Wherever a method is named below, the value is a machine-learned estimate of what it would give, not a calculation or measurement. Some random noise has been added.

With ML-r2SCAN, the relaxed separation work for the Al(001)/HfC(110) (rock salt structure) junction incorporating 4.4 atoms of N per square nanometre (remark: not checked against measurements) is 2.82 J/m^2.
The ML-HSE06 functional places the interstitial trapping energy for Cl at an interstitial site added to a single Bi3V defect in diamond cubic Si (Fd-3m) (remark: all defects neutral) at about 1.81 eV.
Based on ML-HSE06, the interstitial trapping energy for a vacancy decorated with four S on adjacent substitutional sites in α-Ge with an extra vanadium atom between lattice sites attached (remark: all defects neutral) is estimated at 2.5 eV.
Here the binding energy Eb (neutral defects, > 0 is attractive) for Cl on N's site next to Ru on Al's site in wurtzite AlN (P63mc) is given by ML-HSE06 as 1.3 eV.
The energy of segregation (dopant at the optimal interface site minus dopant in the semiconductor) that ML-r2SCAN assigns to the Ta interstitial in the interfacial region of NbGe2 (CrSi2 type)/Si(111) (remark: an idealized interface) is -1.7 eV.
With exchange and correlation described by ML-r²SCAN+rVV10, the relaxed separation energy per unit area for the Al3Sc(111)/WSi2(001) (molybdenum disilicide structure) interface with 0.92 ML of F (remark: this method has passed no lab check, and failed one on pairs that react) is 0.62 J/m^2.
